# Values estimated by a neural network for possibly hypothetical materials (not calculations)

## Ta2C/ZnS(001)
ML-DFT (r2SCAN) results
specific interfacial energy: 0.7 J m⁻²

## Cu2Sb/AlN(0001)
ML-DFT (r2SCAN) results
specific interfacial energy: 1.9 J m⁻²

## TaB/BeTe(110)
ML-DFT (r2SCAN) results
specific interfacial energy: 2.2 J m⁻²

## RhO2 on SiGe(110)
ML-DFT (r2SCAN) results
specific interfacial energy: -5.6 J m⁻²

## GdSi/AlGaSb2(001)
ML-DFT (r2SCAN) results
specific interfacial energy: 0.1 J m⁻²

## Nb3Rh/Ge(110)
ML-DFT (r2SCAN) results
specific interfacial energy: 0.5 J m⁻²

## Zr on GaSb(110)
ML-DFT (r2SCAN) results
specific interfacial energy: -0.8 J m⁻²

## TiNi2Ga/AlGaSb2(001)
ML-DFT (r2SCAN) results
specific interfacial energy: 0.8 J m⁻²

## TiNi3/ZnO(0001)
ML-DFT (r2SCAN) results
specific interfacial energy: -0.4 J m⁻²

## ZrSi2 on GaP(110)
ML-DFT (r2SCAN) results
specific interfacial energy: 0.6 J m⁻²

## YSi on AlGaN2(000-1)
ML-DFT (r2SCAN) results
specific interfacial energy: 0.5 J m⁻²

## VPd2/BeTe(110)
ML-DFT (r2SCAN) results
specific interfacial energy: 0.6 J m⁻²

## NbSi2 on InAlP2(110)
ML-DFT (r2SCAN) results
specific interfacial energy: 1.5 J m⁻²

## Ni3Ge/O-terminated diamond(001)
ML-DFT (r2SCAN) results
specific interfacial energy: -0.8 J m⁻²

## NbB/ZnSe(110)
ML-DFT (r2SCAN) results
specific interfacial energy: 1.6 J m⁻²

## WB2/InP(001)
ML-DFT (r2SCAN) results
specific interfacial energy: 1.6 J m⁻²